Values estimated by a neural network (not first-principles results):

With ML-r2SCAN+U+rVV10, we obtain for VFeO5 in P4/n a direction-averaged coefficient of linear thermal expansion (CLTE) at 300 K of 18.6 ppm/°C. Calculations on SrZr6O13 in P-1, no. 2 with ML-r2SCANh (remark: without LO-TO splitting) yield a maximum zone-center phonon frequency (no LO-TO splitting) of 786 1/cm. Calculations on the (012) surface of K2PbSnCl6 in P21/c with ML-r2SCAN+rVV10 yield a specific surface energy of 0.24 J m-2. Calculations on amorphous Ge0.14As0.21Te0.54S0.11 with an ML model of a learned potential yield a mass density (ρ) of 4.97 g/cm^3. Calculations on a WRh3/4H-SiC (0001) Schottky junction with ML-r2SCAN with HSE06 band edges (remark: this method failed a lab check) yield an n-type Schottky barrier of 1.83 eV. Calculations on Nd on Ag's site in BaAg2GeS4 in P3121 (in the growth that favours it most) with ML-r2SCAN+rVV10 with HSE06 band edges (remark: further charges may be stable) yield a formation energy with the Fermi level at midgap of 2.33 eV. Calculations on Co2GeS4 in Pmn21, no. 31 with ML-r2SCAN meta-GGA yield a Tr(κL)/3 of the isotopically pure material at 300 K (BTE, r2SCAN functional) of 8.9 W/(m·K). Calculations on CdZn2BeS4 in I-42m, no. 121 with ML-r2SCAN and r2SCAN+rVV10 yield an εs of 8.6. With ML-HSE06 hybrid DFT, we obtain for ZnBeTe2 in Pmn21, no. 31 a high-frequency dielectric constant of 7.05. Calculations on a-HfSiO4 with an Al3Mo metal gate with ML-r2SCAN meta-GGA (remark: a learned potential made the glass; this method failed a lab check) yield an eWF of 3.97 eV. Calculations on S vacancy (V_S) diffusion in Cs2HgS2 in Cmmm, no. 65 (ion charge: 2, path: the easiest) with ML-r2SCAN+rVV10 on a learned potential's paths yield an Em of 0.63 eV. With ML-r2SCAN+rVV10 with HSE06 band edges, we obtain for P63/mmc Os(0001) on R-3m UO2F2(0001) (remark: this method failed a lab check) an n-type Schottky barrier of 0.84 eV. Calculations on Fe on the Sn site (FeSn) in SnW2O8 in P213, no. 198 with ML-HSE06 hybrid DFT (remark: further charges may be stable) yield a (1+/0) donor level above the valence band of 0.91 eV. With ML-r2SCAN+rVV10, we obtain for amorphous hafnium tungsten barium oxynitride (W/(Hf+W+Ba) = 0.24, Ba/(Hf+W+Ba) = 0.2, N/(N+O) = 0.23) (remark: a learned potential made the glass) an elastic modulus of 91 GPa. With ML-r2SCAN+rVV10 with HSE06 band edges, we obtain for HfGeO4 (112) [I41/a] on top of K2S (111) [Fm-3m] a valence-band offset (HfGeO4 minus K2S) of -2.49 eV. With ML-r2SCAN meta-GGA, we obtain for a-ZrO2 with a Sc3Ti metal gate (remark: a learned potential made the glass; this method failed a lab check) an eWF of 3.60 eV. Calculations on Mg3Ga4Al4(103) surface in Immm, no. 71 with ML-r2SCAN meta-GGA yield an Ead of H using r²SCAN of -0.14 eV. Calculations on amorphous Ta75Se25 with ML-r2SCAN+rVV10 (remark: a learned potential made the glass) yield an elastic modulus of 118 GPa. With ML-HSE06 hybrid DFT, we obtain for CaCuAs2Au2Se7F13 in P3 an estimated bandgap of 1.91 eV. With ML-r2SCAN meta-GGA, we obtain for a-ZrO2 with a Ga3Ni metal gate (remark: a learned potential made the glass; this method failed a lab check) an eWF of 3.93 eV. With ML-r2SCAN meta-GGA, we obtain for Sc8Si3Ge2As2C in P-3 an E_form of -0.94 eV per atom. Calculations on amorphous As16Se59Zr25 with ML-r2SCAN+rVV10 (remark: a learned potential made the glass) yield a formation energy of -0.86 eV per atom. Calculations on amorphous Si0.38Hf0.37Zr0.25O2 with ML-r2SCAN with HSE06's shift (remark: a learned potential made the glass; this method failed a lab check) yield an estimated Tauc gap energy ET of 5.58 eV. With ML-r2SCAN+rVV10 with HSE06 band edges, we obtain for C (100) [Fd-3m] with a TaB2 (10-11) [P6/mmm] overlayer, fit 3 (remark: this method failed a lab check) an n-type Schottky barrier of 4.36 eV.